NiHgPt2W3O14 (space group #2); ML-r²SCAN; mean lattice thermal conductivity with one isotope of each element at 300 K by the Boltzmann equation in r2SCAN 4 W/(m K)
Li2Y2Cu8Sn2S11 (space group I-42m), at 300 K; ML-r²SCAN; isotopically pure lattice thermal conductivity 1.1 W/(m K)
Li3HSe (space group #62); ML-r²SCAN; mean lattice thermal conductivity with one isotope of each element at 300 K by the Boltzmann equation in r2SCAN 1.9 W/(m K)
GaCr2VO6 (space group P3m1), temperature: 300; ML-r²SCAN; mean lattice thermal conductivity with one isotope of each element at 300 K by the Boltzmann equation in r2SCAN 22 W/(m K)
AgMgInTe3 (silver magnesium indium telluride) (space group #8); ML-r2SCAN+rVV10; mean lattice thermal conductivity with one isotope of each element at 300 K by the Boltzmann equation in r2SCAN 1.8 W/(m K)
Cs3VO(IrO3)(O2)2 (space group Cm), at 300 K; ML-r²SCAN; isotopically pure lattice thermal conductivity 0.7 W/(m K)
calcium sulfite (CaSO3) (space group #62); ML-r²SCAN; mean lattice thermal conductivity with one isotope of each element at 300 K by the Boltzmann equation in r2SCAN 4 W/(m K)
Mg4Ca2NdNaHf8O24 (space group #6); ML-r²SCAN; mean lattice thermal conductivity with one isotope of each element at 300 K by the Boltzmann equation in r2SCAN 2.8 W/(m K)
thallium gallium diselenide (TlGaSe2) (space group #12); ML-r2SCAN+rVV10; mean lattice thermal conductivity with one isotope of each element at 300 K by the Boltzmann equation in r2SCAN 0.6 W/(m K)
InGa2AlO6 (space group P21/m), at 300 K; ML-r²SCAN; isotopically pure lattice thermal conductivity 13 W/(m K)
Ca2TlNbO6 (calcium thallium niobium oxide) (space group #225), calculated at 300 K; ML-r²SCAN; isotopically pure lattice thermal conductivity 2.7 W/(m K)
MnSb2Se4 (space group #12), calculated at 300 K; ML-r²SCAN; isotopically pure lattice thermal conductivity 1.2 W/(m K)
RbTh2P3 (rubidium thorium phosphide) (space group #164); ML-r2SCAN+rVV10; mean lattice thermal conductivity with one isotope of each element at 300 K by the Boltzmann equation in r2SCAN 4 W/(m K)
double perovskite Ba2InSbO6, calculated at 300 K; ML-r²SCAN; isotopically pure lattice thermal conductivity 5 W/(m K)
CdZnTeSe (space group R3m), at 300 K; ML-r2SCAN+rVV10; isotopically pure lattice thermal conductivity 6 W/(m K)
BaCaZr3Sn3O12 (space group C2/m), at 300 K; ML-r²SCAN; isotopically pure lattice thermal conductivity 2.2 W/(m K)
NaMnV2O7 (sodium manganese vanadium oxide) (space group #6), calculated at 300 K; ML-r2SCAN+U; isotopically pure lattice thermal conductivity 2.4 W/(m K)
K3Ce2PuSe6 (potassium cerium plutonium selenide) (space group #11); ML-r2SCAN+rVV10; mean lattice thermal conductivity with one isotope of each element at 300 K by the Boltzmann equation in r2SCAN 2.1 W/(m K)
Ca3Nb2Al2CdO8 (space group #36); ML-r2SCAN+rVV10; mean lattice thermal conductivity with one isotope of each element at 300 K by the Boltzmann equation in r2SCAN 6 W/(m K)
Si4O9 (space group R-3); ML-r2SCAN+rVV10; mean lattice thermal conductivity with one isotope of each element at 300 K by the Boltzmann equation in r2SCAN 8 W/(m K)
Ga2Te2S (space group #9), calculated at 300 K; ML-r2SCAN+rVV10; isotopically pure lattice thermal conductivity 3 W/(m K)
Ba3AgTa2O9 (barium silver tantalum oxide) (space group #12), calculated at 300 K; ML-r²SCAN; isotopically pure lattice thermal conductivity 2.3 W/(m K)
K2MgGe (potassium magnesium germanide) (space group #63), calculated at 300 K; ML-r²SCAN; isotopically pure lattice thermal conductivity 1.2 W/(m K)
Li2HgSiTe4 (space group #82), temperature: 300; ML-r²SCAN; mean lattice thermal conductivity with one isotope of each element at 300 K by the Boltzmann equation in r2SCAN 1.2 W/(m K)
BiFe2Te3 (bismuth iron telluride) (space group #36), temperature: 300; ML-r2SCAN+rVV10; mean lattice thermal conductivity with one isotope of each element at 300 K by the Boltzmann equation in r2SCAN 1.8 W/(m K)
Sr3LaP3O12 (space group Ibca), at 300 K; ML-r²SCAN; isotopically pure lattice thermal conductivity 1.3 W/(m K)
Rb6LaSeXe3F25 (space group #2), calculated at 300 K; ML-r²SCAN; isotopically pure lattice thermal conductivity 0.5 W/(m K)
PtGeS4 (space group #10), calculated at 300 K; ML-r2SCAN+rVV10; isotopically pure lattice thermal conductivity 29 W/(m K)
LiCuGa2S4 (lithium copper gallium sulfide) (space group #82); ML-r2SCAN+rVV10; mean lattice thermal conductivity with one isotope of each element at 300 K by the Boltzmann equation in r2SCAN 10 W/(m K)
ZnCuMo2F8 (space group C2/m), at 300 K; ML-r2SCAN+U; isotopically pure lattice thermal conductivity 2.1 W/(m K)
Na4OBr2 (space group #139), calculated at 300 K; ML-r²SCAN; isotopically pure lattice thermal conductivity 1.4 W/(m K)
Tm3DyO6 (thulium dysprosium oxide) (space group #206), temperature: 300; ML-r²SCAN; mean lattice thermal conductivity with one isotope of each element at 300 K by the Boltzmann equation in r2SCAN 13 W/(m K)